Estimates from a network trained on simulations for known or invented materials (not calculations).

Calculations on Fm-3m DyH2(111) on P-4m2 Si3Ge(112) [diamond structure (110)] with ML-r2SCAN+rVV10 with HSE06 band edges (remark: this method failed a lab check; 4f levels left out) yield an n-type Schottky barrier of 0.45 eV.
Calculations on Ge₄Bi₃Te₁₁PdRu₂O₆ (P6̄m2) with ML-r²SCAN yield a ΔEf of -0.59 eV per atom.
With ML-r²SCAN, we obtain for a neutral Fe vacancy in FeGe₂Cu (P4/mmm) (Fe-rich) a ΔEf of 0.39 eV.
Calculations on a Ge-on-Zn antisite defect in ZnAl₂GeSe₆ (P1) (in the growth that favours it most) with ML-r2SCAN+rVV10 with HSE06 band edges (remark: further charges may be stable) yield a defect formation enthalpy with the Fermi energy at midgap of 0.82 eV.
With ML-HSE, we obtain for the RbSiTe₂(110) surface (I4̄2m) (from the bulk band edges) a VBM depth below vacuum of 4.26 eV.
With ML-r²SCAN, we obtain for the RbBaBiMoO₆(100) surface (Pna2₁) a VBM depth below vacuum of 5.96 eV.
With ML-r2SCAN+rVV10 with HSE06 band edges, we obtain for a monoclinic bismuth vanadate (111̄)/hexagonal potassium phosphide (0001) stack a valence-band offset (BiVO₄ minus K₃P) of -2.40 eV.
Calculations on the Mn₂B₃(131) surface (Cmcm) with ML-r²SCAN yield an O adsorption energy (r2SCAN) of -1.16 eV.
With ML-r2SCAN with HSE06 band edges, we obtain for SrSi on SiGe(001) (remark: this method failed a lab check) an n-type Schottky barrier of 0.60 eV.
Calculations on cubic barium oxide (100) deposited on monoclinic aluminum niobate (001) with ML-r2SCAN+rVV10 (remark: this method failed a lab check) yield a work of separation of 0.83 J/m2.
Calculations on the CoCl₂ homobilayer with ML-r2SCAN+rVV10 (remark: this method failed a lab check) yield a work of separation of 0.207 J/m2.
With ML-HSE, we obtain for KLiW2O7 (P-1) a predicted energy gap of 4.94 eV.